Estimates for ideal, clean interfaces

Compound; Method; Remark; Ideal work of separation (W_sep) [J/m^2]
tetragonal MnIr(112) on a tetragonal AgGaS2(110) substrate; ML-r²SCAN+rVV10; this method failed a lab check: work of separation; 2
P4/mmm FePd(101) on I41md NbAs(001); ML-r²SCAN+rVV10; -; 3.8
Pm-3m Ba3SnO(111) on I4/mcm Ta2Ni(211); ML-r²SCAN+rVV10; -; 2.3
Pnnm FeP2(101) on P-4m2 Ga2AsP(001) [zincblende (100)]; ML-r²SCAN+rVV10; -; 1.8